Estimates, from a fitted model

The ML-estimated highest zone-centre phonon frequency of V2TlKO6 is roughly 990 wavenumbers.